According to ML-HSE06, SnZn2Sc6 [C2/m, #12] has an estimated band gap of 0.00 eV.
At the ML-HSE06 level, strontium chloride [Pnma, #62] shows an estimated band gap of 6.72 eV.
At the ML-HSE06 level, GaLaAs2 [Pnma, #62] shows an estimated band gap of 0.00 eV.
According to ML-HSE06, NbTaMgRa3O9 [P3m1, #156] has an estimated band gap of 4.55 eV.